| Compound | Space group | Case | Theory | Remark | Result |
|---|---|---|---|---|---|
| CsAl(SeO3)I2 | P21/m | temperature: 300 | ML-DFT (r2SCAN) | - | mean lattice thermal conductivity with one isotope of each element at 300 K by the Boltzmann equation in r2SCAN 0.53 W/(m K) |
| Y2CaO4 | P4_2/mbc | - | ML-r2SCANh | without LO-TO splitting | top optical phonon 623 cm⁻¹ |
| film of AgMg(110) on rock salt-structured TaN(001) | - | - | ML-r2SCAN+rVV10 | this method failed a lab check | work of separation 1.75 J/m² |
| KLiZnS2 | I-4m2 | (001) surface | ML-r2SCAN+rVV10 | - | ionization potential 3.00 eV |